Approximate values from a learned model

1. Fr2RbGaH6 [Fm-3m]: ML-HSE06 predicted band gap 3.09 eV
2. HfMn7Co6Sn2Pd12 [P3m1, #156]: ML-r2SCAN modulus of elasticity in shear 57 GPa
3. bilayer ZrTiSe4: ML-r²SCAN+rVV10 (remark: this method failed a lab check) interfacial work of separation 0.310 J/m²
4. Gd2O2(O2) [C2/m], (20-1) surface, from the bulk band edges: ML-r2SCAN IP 5.79 eV
5. BiSbTe3 [P2/m, #10], lead atom occupying a bismuth lattice site (Pb(Bi)): ML-r²SCAN+rVV10 with HSE06 band edges (remark: further charges may be stable) (0/-1) charge transition level above the VBM 0.00 eV
6. Hf2Ga–Ge(111) interface: ML-r2SCAN specific interfacial energy 0.21 J/m²
7. LiLaTe2 [Pmmn, #59], lanthanum self-interstitial (La(i)): ML-HSE06 (remark: further charges may be stable) (0/-1) charge transition level above the VBM 1.84 eV
8. KCaI2Cl [Cmcm, #63]: ML-r²SCAN+rVV10 electron band mass 0.81 m0
9. Pnnm RuAs2(001) grown on P6_3/mmc NiSb(10-10): ML-r²SCAN+rVV10 (remark: this method failed a lab check) separation work 1.82 J/m²
10. P4_2/mnm SnO2(100) covered by Imm2 Cu2GeTe3(010), fit 3: ML-r²SCAN+rVV10 with HSE06 band edges (remark: this method failed a lab check) Schottky barrier height for electrons -0.37 eV
11. LaRhCoTi2 [I-4m2]: ML-r²SCAN, quasi-harmonic to first order mean linear thermal expansion coefficient at 300 K from r2SCAN 8.1 ppm/K
12. HgSb2Se2Cl2 [C2/m]: ML-HSE06 predicted band gap 0.99 eV
13. Pt3Pb–α-Ga2O3(0001) interface: ML-r²SCAN with HSE06 band edges (remark: this method failed a lab check) Schottky barrier height for electrons 1.71 eV
14. DyLuCu2O4 [R-3m, #166], 300 K: ML-r2SCAN isotopically pure lattice thermal conductivity 12.7 W m-1 K-1
15. Ca5PaNb4SbO20 [P3m1]: ML-r²SCAN+U+rVV10 B_0 147 GPa
16. Y2Te4SO14 [P-1, #2]: ML-r2SCAN B_0 41.5 GPa
17. Rb2Hf(NbO4)2 [P-3, #147]: ML-HSE06 predicted band gap 6.15 eV
18. amorphous Sb17Te62S21: ML-r²SCAN+rVV10 (remark: a learned potential made the glass) tensile modulus 19.7 GPa
19. Ba4Mn3ZrO12 [R-3m, #166]: ML-r²SCAN+U (remark: without LO-TO splitting) top zone-centre optical mode 771 cm^-1
20. CaZnSi (10-10) surface [P6_3/mmc, #194]: ML-r2SCAN work function 2.66 eV
21. Ba6RhP [R-3, #148]: ML-PBEsol intrinsic resistivity at 300 K 100 μΩ-cm
22. amorphous Ba0.5Nb0.5O1.27N0.32 on GaN: ML-r²SCAN with hybrid band edges (remark: a learned potential made the glass; this method failed a lab check) CBO (Ba0.5Nb0.5O1.27N0.32 minus GaN) 1.38 eV
23. Mg3HgS4 [P-43m]: ML-r²SCAN+rVV10 electron band mass 0.277 m0
24. β-Al0.5In0.25Ga1.25O3/β-Ga1.25Al0.75O3 heterojunction, pseudomorphic on β-Al0.75In0.25GaO3(001): an ML model of a dielectric-dependent hybrid with spin–orbit coupling (remark: this method failed a lab check) valence-band edge of β-Al0.5In0.25Ga1.25O3 above that of β-Al0.75Ga1.25O3 0.11 eV
25. Na2Cr2TiSe6 [C2/m, #12], oxygen atom occupying a sodium lattice site (O(Na)), Δμ at the growth limit of lowest defect ΔH_f: ML-r²SCAN+rVV10 with HSE06 band edges (remark: further charges may be stable) defect formation enthalpy with the Fermi energy at midgap 1.71 eV
26. amorphous Fe66B30Si4: ML-r2SCAN (remark: a learned potential made the glass; the modulus is about 15% above a fully relaxed glass's) tensile modulus 206 GPa
27. AcCrScO5 [C2/c, #15]: ML-HSE06 predicted band gap 2.00 eV
28. Ag2ZnIn2S5 [Cm], N on S's site: an ML model of the study of a defect (r²SCAN, against HSE06's band edges) (remark: further charges may be stable) mid-gap defect formation energy in the most favourable chemical-potential limit 2.94 eV
29. FeAlSn (001) surface [Cmce, #64]: ML-r²SCAN+rVV10 surface energy γ 1.14 J/m²
30. amorphous In75As25 (at.%): ML-r²SCAN+rVV10 (remark: a learned potential made the glass) density ρ 6.62 g cm⁻³
31. AlAs [P6_3mc, #186], As_Al + Al_As antisite pair, charge: 0: ML-r²SCAN+rVV10 ΔE for site exchange of a nearby atom pair 3.43 eV
32. La0.5Y0.5InO3/KNbO3 on PrScO3(001): an ML model of a dielectric-dependent hybrid with spin–orbit coupling (remark: this method failed a lab check) valence-band edge of La0.5Y0.5InO3 above that of KNbO3 -0.07 eV